Surrogate-model predictions

- baddeleyite-type HfO2, N on O's site next to interstitial N: estimated HSE06 defect-pair binding energy for N_O(-1) + N_i(-1) → N_O–N_i(-2) -0.09 eV
- α-quartz SiO2 [P3221], C_Si-Cd_Si complex: ML-predicted HSE06 (remark: shallow levels aren't counted) +1/0 charge-state transition energy above the VBM 0.84 eV
- Al2O3 [R-3c], Cu hopping via vacancies, corundum, on Al's site, paired with a vacancy of Al, charge -4: surrogate HSE06 kinetic barrier to long-range diffusion 2.25 eV
- alpha-SnO [P4/nmm], complex of substitutional F on the O sublattice and Sc at a Sn site: surrogate HSE06 binding energy (positive if they attract) (between neutral defects) 1.04 eV
- monoclinic ZrO2, Hf on Zr's site next to interstitial Cu: ML-predicted HSE06 binding energy for all-neutral constituents 0.05 eV
- zinc-blende AlAs, Te at a site normally held by As directly beside an interstitial Co atom: estimated HSE06 (remark: shallow levels aren't counted) thermodynamic +1/0 level above the valence band 1.98 eV
- diamond, Se_C-F_i pair: ML-HSE06 stabilization energy of the pair in Se_C(+2) + F_i(-1) → Se_C–F_i(+1) 2.52 eV
- wurtzite AlN, K on Al's site next to interstitial Cr: ML-estimated HSE06 binding energy at E_F = the valence band's top 0.41 eV
- Si2N2O [Cmc21], nearest-neighbor pair of rhenium on the silicon site and nitrogen at an oxygen site: ML-estimated HSE06 binding energy (attraction positive) for N_O(-1) + Re_Si(-1) → N_O–Re_Si(-2) -0.43 eV
- 4H-SiC, nearest-neighbor pair of interstitial Mn and a K interstitial: ML-estimated HSE06 (remark: shallow levels aren't counted) +2/+1 thermodynamic level (from VBM) 1.61 eV
- diamond-cubic Ge [Fd-3m], Se on Ge's site next to interstitial Li: surrogate HSE06 (remark: shallow levels aren't counted) transition level for +3/+1 relative to the VBM 0.39 eV
- ZnTe [F-43m], Zn monovacancy adjacent to Al on the Zn sublattice: ML-HSE06 binding energy (attraction positive) for Al_Zn(+1) + v_Zn(0) → Al_Zn–v_Zn(+1) 0.25 eV
- diamond cubic Si, F_i-Ni_i pair: ML-HSE06 (remark: shallow levels aren't counted) thermodynamic +1/-1 level above the valence band 0.73 eV
- rhombohedral LaAlO3, Li interstitial next to Cl substituting for O: surrogate HSE06 binding energy evaluated at the conduction band's bottom 0.04 eV
- β-Si3N4, La replacing a Si atom paired with Mg at a Si site: ML-HSE06 (remark: shallow levels aren't counted) (0/-1) level measured from the valence band maximum 1.22 eV
- β-Ga2O3, Se at a site normally held by O in the first coordination shell of a single Be atom replacing Ga: surrogate HSE06 binding energy for Be_Ga(-1) + Se_O(0) → Be_Ga–Se_O(-1) 0.49 eV
- wurtzite GaN, Y_Ga substitutional defect directly beside the K interstitial: estimated HSE06 binding energy (positive if they attract) (Y_Ga(0) + K_i(+1) → Y_Ga–K_i(+1)) 0.11 eV
- h-BN, La on B's site next to Ta on B's site: ML-estimated HSE06 pair binding energy for a Fermi level at the valence band's top -0.53 eV
- hexagonal La2O3 [P-3m1], Zn_La-Cr_i pair: surrogate HSE06 binding energy, neutral complex from neutral partners 3.89 eV
- zinc-blende ZnSe [F-43m], complex of Ag in place of one Zn atom and S on the Se site: ML-HSE06 energy released by the reaction Ag_Zn(-1) + S_Se(0) → Ag_Zn–S_Se(-1) 0.18 eV
- bulk 2H-MoS2, Ga_Mo-Re_Mo pair: estimated HSE06 binding energy of the neutral pair 1.3 eV
- Hf0.5Zr0.5O2 in hafnia's polar orthorhombic form, with Hf and Zr in alternate (001) planes, In on Hf's site next to Y on Hf's site: estimated HSE06 binding energy for all-neutral constituents 0.79 eV
- bulk 2H-WSe2, 1NN complex of Hf on the W sublattice with F on the Se sublattice: ML-predicted HSE06 binding energy (Fermi level at the valence band's top) 1.24 eV
- HfSiO4 [I41/amd], P on O's site next to interstitial K: ML-HSE06 complex binding energy with E_F at the valence band's top -1.53 eV
- rutile TiO2, Zr_Ti substitution paired with interstitial potassium: surrogate HSE06 binding energy (positive if they attract) (Zr_Ti(0) + K_i(+1) → Zr_Ti–K_i(+1)) -0.07 eV
- InP [F-43m], interstitial N diffusion, zinc-blende, charge -1: ML-r2SCAN hopping barrier for long-range diffusion 1.59 eV
- rutile SnO2, Ba-on-Sn substitution and Sr occupying one Sn site on neighbouring sites: ML-HSE06 reaction energy gain for Ba_Sn(-1) + Sr_Sn(-1) → Ba_Sn–Sr_Sn(-2) 0.95 eV
- crystalline InGaZnO4, with Ga and Zn ordered in rows, complex of an In atom occupying a Ga site and O replacing an In atom: ML-estimated HSE06 pair binding energy at total charge +1 0.32 eV